Machine-learning estimates, not calculations

With ML-r²SCAN+rVV10, we obtain for Ba<sub>3</sub>SnO (110) on Rh (110) an ideal work of separation of 1.91 J m-2.
With ML-r²SCAN+rVV10, we obtain for Fm-3m Rh(111) on P-4m2 InGaAs2(100) [zincblende (110)] (remark: this method failed a lab check: work of separation) an ideal work of separation of 2.86 J m-2.
With ML-r²SCAN+rVV10, we obtain for Pm-3m HoTl(111) on P63/mmc Ta2GaC(0001) an ideal work of separation of 3.23 J m-2.
Calculations on TiGa<sub>3</sub> (112) on Si<sub>2</sub>N<sub>2</sub>O (100) with ML-r²SCAN+rVV10 (remark: this method failed a lab check: work of separation) yield an ideal work of separation of 2.7 J m-2.
With ML-r²SCAN+rVV10, we obtain for ZrRu (100) on CrB (111) an ideal work of separation of 4.48 J m-2.
Calculations on Ni<sub>3</sub>Sn<sub>4</sub> (20-1) on MoO<sub>3</sub> (100) with ML-r²SCAN+rVV10 (remark: this method failed a lab check: work of separation) yield an ideal work of separation of 0.8 J m-2.
Calculations on ZrPtGe (001) on MgTe (10-10) with ML-r²SCAN+rVV10 (remark: this method failed a lab check: work of separation) yield an ideal work of separation of 1.12 J m-2.
Calculations on body-centered cubic W (111) on TiGe<sub>2</sub> (010) with ML-r²SCAN+rVV10 yield an ideal work of separation of 4.17 J m-2.
With ML-r²SCAN+rVV10, we obtain for AuZn (100) on Pr<sub>2</sub>O<sub>2</sub>S (01-11) (remark: this method failed a lab check: work of separation) an ideal work of separation of 0.97 J m-2.
With ML-r²SCAN+rVV10, we obtain for Ti<sub>2</sub>C (100) on KH (100) (remark: this method failed a lab check: work of separation) an ideal work of separation of 0.76 J m-2.
Calculations on I4/mmm MoSi2(001) on Pm-3m AuZn(110) with ML-r²SCAN+rVV10 yield an ideal work of separation of 2.24 J m-2.
Calculations on NdZn (110) on tetragonal YSi<sub>2</sub> (001) with ML-r²SCAN+rVV10 yield an ideal work of separation of 2.21 J m-2.
With ML-r²SCAN+rVV10, we obtain for NbIr<sub>3</sub> (110) on Ta<sub>6</sub>S (100) an ideal work of separation of 5.35 J m-2.
Calculations on NdAlO<sub>3</sub> (10-14) on cubic ZnS (110) with ML-r²SCAN+rVV10 yield an ideal work of separation of 0.89 J m-2.
Calculations on PrHg (111) on Nb (100) with ML-r²SCAN+rVV10 yield an ideal work of separation of 2.53 J m-2.
With ML-r²SCAN+rVV10, we obtain for TiSe (10-10) on Ho (10-11) an ideal work of separation of 2.16 J m-2.
Calculations on cubic ZrO<sub>2</sub> (110) on ε-GaSe (0001) with ML-r²SCAN+rVV10 yield an ideal work of separation of 0.47 J m-2.
Calculations on TaSi<sub>2</sub> (0001) on Sb (0001) with ML-r²SCAN+rVV10 yield an ideal work of separation of 1.29 J m-2.
With ML-r²SCAN+rVV10, we obtain for tetragonal YSi<sub>2</sub> (103) on ScGe<sub>2</sub> (010) an ideal work of separation of 1.91 J m-2.
Calculations on Pnma PtSi(100) on P-6m2 LiPd(10-11) with ML-r²SCAN+rVV10 yield an ideal work of separation of 2.85 J m-2.
With ML-r²SCAN+rVV10, we obtain for Cu (111) on NbIr (100) an ideal work of separation of 3.85 J m-2.
With ML-r²SCAN+rVV10, we obtain for TaN (11-20) (P-62m) on Ag<sub>2</sub>F (10-10) an ideal work of separation of 1.23 J m-2.
With ML-r²SCAN+rVV10, we obtain for ZrMo<sub>2</sub> (110) on LiI (110) (remark: this method failed a lab check: work of separation) an ideal work of separation of 0.95 J m-2.
With ML-r²SCAN+rVV10, we obtain for Zr<sub>5</sub>Te<sub>4</sub> (100) on HfRu (110) an ideal work of separation of 1.68 J m-2.